Compound & Symmetry & System & Theory & Remark & Result \\
\hline
Be2Ti3N4 & R-3m & (01-15) surface & an ML model of the study of adsorption in HSE06+D4 (starting from r2SCAN's structures) & - & adsorption energy of H by HSE06+D4 -0.61 eV \\
Ti impurity in Pt at T = 700 K & - & - & ML-r2SCAN & - & free energy of segregation to grain boundaries 0.03 eV \\
tetragonal Ti$_{15}$CrGe$_{16}$ & I422 & - & ML-r2SCAN & - & energy of formation -0.60 eV/atom \\
orthorhombic TlMoO$_2$(PO$_4$) & Fddd & - & ML-HSE06 & - & estimated band gap 3.85 eV \\
monoclinic Hf$_3$TiSn$_4$O$_{12}$ & Pm & - & ML-HSE06 & - & static permittivity 27.1 \\
a-Si$_{0.96}$Y$_{0.04}$O$_{0.83}$N$_{0.766}$ & - & - & ML-r2SCAN with HSE06's shift & a learned potential made the glass; this method failed a lab check & estimated Tauc gap 4.95 eV \\
(001) orthorhombic Ba$_3$Ta$_4$Nb$_2$Bi$_6$O$_{27}$ surface & P2$_1$2$_1$2$_1$ & from the bulk band edges & ML-HSE06 & - & ionization energy 6.32 eV \\
tetragonal CaNiAuGa$_2$ & P4/nmm & - & ML-r2SCAN & - & plasma frequency 5.09 eV \\
tetragonal Li$_2$Mn$_2$GaSi$_2$CN$_8$ & I$\bar{4}$ & - & ML-r2SCAN & - & energy of formation -0.73 eV/atom \\
Mn$_2$As$_2$P$_5$ homobilayer & - & - & ML-r2SCAN+rVV10 & this method failed a lab check & work of separation 0.415 J/m² \\
interface of InAs with Zn$_{0.3125}$Cd$_{0.6875}$Se$_{0.9375}$Te$_{0.0625}$, pseudomorphic on GaSb(001) & - & - & ML-HSE06 + SOC & this method failed a lab check & electron barrier from the first layer into the second 0.46 eV \\
(10$\bar{4}$) monoclinic LuSbO$_4$ surface & P2/c & from the bulk band edges & ML-HSE06 & - & ionization energy 8.44 eV \\